TaN(10-11) [P-62m]/cubic Ir₂P(110) stack by ML-r²SCAN+rVV10 (remark: this method failed a lab check) => work of separation (WoS) 3.32 J m-2
cubic Sc₂O₃(100)/cubic AlSb(110) stack by ML-r²SCAN+rVV10 (remark: this method failed a lab check) => work of separation (WoS) 1.18 J m-2
cubic Li₂S(111)/cubic Li₂O(111) stack by ML-r²SCAN+rVV10 (remark: this method failed a lab check) => work of separation (WoS) 0.52 J m-2
cubic MgS(100)/tetragonal MgF₂(100) stack, lattice match 2 by ML-r²SCAN+rVV10 (remark: this method failed a lab check) => work of separation (WoS) 0.53 J m-2
hexagonal Ti(0001)/hexagonal Ti₃Al(0001) stack by ML-r²SCAN+rVV10 (remark: this method failed a lab check) => work of separation (WoS) 4.58 J m-2
tetragonal NbAs(001)/orthorhombic PbZrO₃(100) stack by ML-r²SCAN+rVV10 (remark: this method failed a lab check) => work of separation (WoS) 1.73 J m-2
hexagonal Ru(0001)/cubic Cs₂SnCl₆(110) stack by ML-r²SCAN+rVV10 (remark: this method failed a lab check) => work of separation (WoS) 0.80 J m-2
cubic TbAs(100)/rhombohedral GaF₃(01-12) stack by ML-r²SCAN+rVV10 (remark: this method failed a lab check) => work of separation (WoS) 0.83 J m-2
cubic PbS(100)/monoclinic BaO₂H₂(001) stack by ML-r²SCAN+rVV10 (remark: this method failed a lab check) => work of separation (WoS) 0.61 J m-2
tetragonal ZrO₂(101)/cubic CsF(100) stack by ML-r²SCAN+rVV10 (remark: this method failed a lab check) => work of separation (WoS) 0.52 J m-2
cubic Cs(100)/cubic CaS(100) stack by ML-r²SCAN+rVV10 (remark: this method failed a lab check) => work of separation (WoS) 0.20 J m-2
cubic ZrRu(100)/tetragonal CuAlS₂(110) stack, lattice match 2 by ML-r²SCAN+rVV10 (remark: this method failed a lab check) => work of separation (WoS) 2.45 J m-2
tetragonal FePt(100)/orthorhombic YScO₃(001) stack by ML-r²SCAN+rVV10 (remark: this method failed a lab check) => work of separation (WoS) 2.08 J m-2
hexagonal AlB₂(0001)/tetragonal TlAlF₄(001) stack by ML-r²SCAN+rVV10 (remark: this method failed a lab check) => work of separation (WoS) 0.24 J m-2
R-3m PdCoO2(01-12) on Pnma YScO3(100) by ML-r²SCAN+rVV10 (remark: this method failed a lab check) => work of separation (WoS) 1.62 J m-2
Pm-3m TbMg(100) on Pm-3m Na3OCl(100) by ML-r²SCAN+rVV10 (remark: this method failed a lab check) => work of separation (WoS) 1.75 J m-2